Estimated by a model fitted to DFT

3C-SiC, Cu at an interstitial site directly beside substitutional Pt on the C site | ML-estimated HSE06 | binding energy (positive if they attract) (Pt_C(-2) + Cu_i(+1) → Pt_C–Cu_i(-1)) 1.79 eV
zinc-blende InP in F-43m, scandium on the indium site next to a tellurium atom occupying a phosphorus site | ML-predicted HSE06 | pair binding energy for a Fermi level at mid-gap 0.08 eV
diamond cubic Si in Fd-3m, nearest-neighbor pair of a H interstitial and K on the Si site | estimated HSE06 (remark: shallow levels aren't counted) | transition level for +2/+1 relative to the VBM 0.08 eV
ZrSiO4 in I41/amd, Li_Zr substitutional defect with a single Ti atom replacing Si as its nearest neighbour | ML-HSE06 | binding energy of the neutral pair 0.58 eV
monoclinic HfO2 in P21/c, complex of Ca at a site normally held by Hf and the Re-on-Hf substitution at nearest-neighbour separation | surrogate HSE06 (remark: shallow levels aren't counted) | 0/-1 level relative to the VBM 3.05 eV
rock-salt MgO, Ni on the Mg sublattice next to a single Ca atom replacing Mg | ML-estimated HSE06 (remark: shallow levels aren't counted) | transition level above valence band (0/-1) 5.25 eV
zinc-blende CdTe, Ga substituting for Cd with Sb occupying one Cd site as its nearest neighbour | ML-HSE06 | binding energy (positive if they attract) (Ga_Cd(+1) + Sb_Cd(+1) → Ga_Cd–Sb_Cd(+2)) -0.15 eV
theta-Al2O3 in C2/m, P occupying one Al site directly beside Ti at a site normally held by Al | ML-predicted HSE06 (remark: shallow levels aren't counted) | transition level below conduction band (+3/+2) 3.93 eV
wurtzite AlN, one N atom in an interstitial position directly beside Li substituting for Al | ML-HSE06 | binding energy (positive if they attract) (Li_Al(0) + N_i(+2) → Li_Al–N_i(+2)) 3.26 eV
TiO2, P_int in charge state +1, rutile | ML-estimated r2SCAN | migration enthalpy 1.1 eV
GeO2 in P42/mnm, B migration by the interstitial mechanism, rutile, charge +3 | surrogate HSE06 | migration enthalpy 0.91 eV
wurtzite GaN, Na interstitial immediately neighbouring C at an interstitial site | ML-estimated HSE06 | binding energy (positive if they attract) (Fermi level at the conduction band's bottom) 1.22 eV
zinc-blende SiGe, As at a Si site paired with Ga replacing a Ge atom, an ordered alloy | ML-predicted HSE06 | complex binding energy with E_F at the conduction band's bottom 0.62 eV
B4 ZnO, complex of the Sr_Zn substitutional defect and a single Ag atom replacing Zn at nearest-neighbour separation | ML-predicted HSE06 | association energy for Ag_Zn(0) + Sr_Zn(0) → Ag_Zn–Sr_Zn(0) 0.1 eV
zinc-blende GaAs, La_Ga-H_i pair | ML-estimated HSE06 (remark: shallow levels aren't counted) | ε(+1/-1) measured down from the conduction band edge 0.41 eV
β-Ga2O3, La_Ga with a neighbouring V_Ga carrying total charge -3 | ML-estimated HSE06 | activation energy for migration 2.49 eV